Values estimated by a neural network for real and hypothetical materials (not calculations).

ML-r²SCAN run on a-Si0.6Mg0.31La0.09O0.857N0.525 (remark: a learned potential made the glass) finished: estimated gap with tail states = 3.2 eV
ML-r2SCAN+rVV10 with HSE06 band edges run on HfS2(0001)/Al2TiO5(010) stack finished: valence offset (film less substrate) = 2.4 eV
ML-r2SCAN with HSE06 band edges run on Zn2HfO4 (space group C2/m), missing oxygen atom (remark: further charges may be stable) finished: transition level above valence band (+1/0) = 2.6 eV
ML-r²SCAN run on Ag4CuSi2O7 (space group P-1), (1-21)-oriented surface finished: surface energy = 0.6 J/m²
ML-r²SCAN run on ThNbSi3 (space group P63/mmc) finished: shear modulus = 89 GPa
ML-r2SCAN+rVV10 run on InSb3F18 (space group P-3c1) finished: shear modulus = 15 GPa
ML-r2SCAN+U run on TmGdO3 (space group Pnma) finished: shear modulus = 73 GPa
ML-r²SCAN run on MnIr2Hf4 (space group Immm) finished: estimated band gap = 0.0 eV
ML-r2SCAN+rVV10 with HSE06 band edges run on Ti3Al(0001) on top of BaMg2Bi2(0001) (remark: this method failed a lab check) finished: electron barrier = 0.2 eV
ML-r2SCAN+U run on TiAl3Cr4O16 (space group Pma2) finished: formation energy = -2.5 eV per atom
ML-r2SCAN+D3 run on a-Ge52Ga13S35 (remark: a learned potential made the glass) finished: estimated gap without tail states = 1.5 eV
ML-r²SCAN run on Fe3Au/amorphous ZrO2 gate stack (remark: a learned potential made the glass) finished: unrelaxed work of separation = 1.2 J/m²